Estimated by a model fitted to DFT

estimated r2SCAN+rVV10 run on CuAl2(211) [I4/mcm]/Ni(100) [Fm-3m] junction finished: interfacial work of separation = 4.59 J/m^2
estimated r2SCAN+rVV10 run on P63/mcm Nb5N6(0001) on P4/mbm Ta3B2(111) finished: interfacial work of separation = 3.35 J/m^2
estimated r2SCAN+rVV10 run on Ir(110) [Fm-3m]/TmMg(100) [Pm-3m] junction finished: interfacial work of separation = 4.98 J/m^2
estimated r2SCAN+rVV10 run on I4/mcm Ta5Si3(101) on P21/m ZrS3(001) (remark: this method failed a lab check: work of separation) finished: interfacial work of separation = 2.87 J/m^2